The numbers that follow are not calculations or measurements: all are machine-learned estimates of what the specified method would give. Some random noise has been added.

The estimated HSE06 prediction for the neutral-pair binding energy of a defect pair in cuprite Cu2O with Bi occupying one Cu site next to P on the O sublattice is 1.3 eV.
Note that the estimated HSE06 pair dissociation energy (energy needed to split the neutral pair into isolated neutral defects) for Cr at an interstitial site with a single Sb atom replacing La as its nearest neighbour in hexagonal La2O3 is 1.8 eV.
For a system consisting of a pair of adjacent defects in Sc2O3 (Ia-3) comprising a single Au atom replacing Sc and Ta at an interstitial site (remark: all defects neutral), the estimated HSE06 defect-defect binding energy is 6.0 eV.
Note that the estimated HSE06 pair dissociation energy (energy needed to split the neutral pair into isolated neutral defects) for a pair of adjacent defects in rutile GeO2 comprising one Sb atom in place of a host O atom and a single Sr atom replacing Ge is 3.5 eV.
If estimated HSE06 is used for a single Bi atom replacing Al paired with the Mn-on-Al substitution at nearest-neighbour distance in wurtzite AlN, the resulting pair binding strength (energy by which the neutral pair lies below its separate neutral constituents) is 0.8 eV.
The binding energy (cost of moving the two defects far apart, all species neutral) that estimated HSE06 assigns to H on the P sublattice and an extra Pd atom between lattice sites side by side in InP (F-43m) is 1.28 eV.
Evaluating the binding energy (cost of moving the two defects far apart, all species neutral) for substitutional As on the Sc site and an interstitial Co atom side by side in bixbyite Sc2O3 with estimated HSE06 gives about 2.5 eV.
Modelling the 1NN complex of interstitial Cl with a single Se atom replacing C in SiC (F-43m) with estimated HSE06, one finds that the neutral-pair binding energy is 1.6 eV.
The estimated HSE06 defect binding energy (pair and separate parts all uncharged, positive means bound) for GaN (P63mc) with an extra Zn atom between lattice sites sitting right next to Zr substituting for Ga is 0.0 eV.
The defect binding energy (pair and separate parts all uncharged, positive means bound) that estimated HSE06 assigns to a defect pair in Al2O3 (C2/m) with one C atom in an interstitial position next to the Al interstitial is 4.1 eV.
As for Ta on the Ge sublattice with a single Sr atom replacing Ge as its nearest neighbour in GeO2 (P3121), the pairing energy (isolated neutral defects minus neutral pair, positive if bound) with estimated HSE06 comes out at 4.57 eV.
According to estimated HSE06, the defect-defect binding energy for a vacancy left by a missing Mo atom in the first coordination shell of the Re_Mo substitutional defect in bulk 2H-MoS2 (remark: all defects neutral) equals 0.52 eV.
Modelling substitutional Ru on the Cu site in the first coordination shell of interstitial Li in cuprite Cu2O with estimated HSE06, one finds that the neutral-pair binding energy is 0.81 eV.
Modelling a defect pair in InGaAs2 (P-4m2) with Pt at an interstitial site next to the Na_i defect with estimated HSE06, one finds that the neutral binding energy (referenced to the two isolated neutral defects, positive if pairing is favoured) is 1.2 eV.
Density functional theory with estimated HSE06 puts the defect binding energy (pair and separate parts all uncharged, positive means bound) for the first-neighbour pair formed by an interstitial Ta atom and the Ca-on-Ti substitution in rutile TiO2 at 5.1 eV.
Estimated HSE06 puts the binding energy (drop in energy from two distant neutral defects to one neutral pair) for one P atom in place of a host Se atom paired with the Li_W substitutional defect at nearest-neighbour distance in monolayer WSe2 at about 0.6 eV.
